Estimates from a network trained on simulations for materials that may not exist

a MnCo10Ti9(001) slab in #2 was studied in ML-RPBE, where its Ead of H using RPBE equals -0.72 eV.